ML estimates for real and hypothetical materials (not simulated directly).

We ran ML-r2SCAN on NiTiV2O8 (P-3m1) and found that its electron band mass is 2.1 m₀.